# Learned estimates of DFT results

amorphous B81Yb19 oxynitride with 59% N | ML-r²SCAN with HSE06's shift (remark: a learned potential made the glass; this method failed a lab check) | estimated Tauc gap 4.1 eV
Si–Ca–B–O glass (18.9 at.% Si, 12 at.% Ca, 7.7 at.% B and 61.4 at.% O) | ML-r²SCAN with HSE06's shift (remark: a learned potential made the glass; this method failed a lab check) | estimated Tauc gap 6.7 eV
Si–Ge–P–La–O glass (9.6 at.% Si, 8.6 at.% Ge, 8.6 at.% P, 6.3 at.% La and 67.1 at.% O) | ML-r²SCAN with HSE06's shift (remark: a learned potential made the glass; this method failed a lab check) | estimated Tauc gap 6.1 eV
In–Ge–Si–O glass (20.2 at.% In, 11 at.% Ge, 5.5 at.% Si and 63.3 at.% O) | ML-r²SCAN with HSE06's shift (remark: a learned potential made the glass; this method failed a lab check) | estimated Tauc gap 3.0 eV
Si–B–O–N glass (28.5 at.% Si, 15.3 at.% B, 8.4 at.% O and 47.7 at.% N) | ML-r²SCAN with HSE06's shift (remark: a learned potential made the glass; this method failed a lab check) | estimated Tauc gap 4.4 eV
amorphous Mo56Y39Si5 oxide | ML-r²SCAN with HSE06's shift (remark: a learned potential made the glass; this method failed a lab check) | estimated Tauc gap 4.1 eV
amorphous Bi67Si28B5 oxynitride with 50% N | ML-r²SCAN with HSE06's shift (remark: a learned potential made the glass; this method failed a lab check) | estimated Tauc gap 2.6 eV
amorphous Si45Hf31Ti24 oxide | ML-r²SCAN with HSE06's shift (remark: a learned potential made the glass; this method failed a lab check) | estimated Tauc gap 4.5 eV
GeSiSe glass (atomic ratio Ge:Si:Se = 39:25:36) | ML-r²SCAN with HSE06's shift (remark: a learned potential made the glass; this method failed a lab check) | estimated Tauc gap 1.0 eV
SbTeSeS glass (atomic ratio Sb:Te:Se:S = 36:12:35:17) | ML-r²SCAN with HSE06's shift (remark: a learned potential made the glass; this method failed a lab check) | estimated Tauc gap 1.2 eV
LaTe3 glass | ML-r²SCAN with HSE06's shift (remark: a learned potential made the glass; this method failed a lab check) | estimated Tauc gap 1.2 eV
amorphous Bi13Te38Se49 | ML-r²SCAN with HSE06's shift (remark: a learned potential made the glass; this method failed a lab check) | estimated Tauc gap 0.8 eV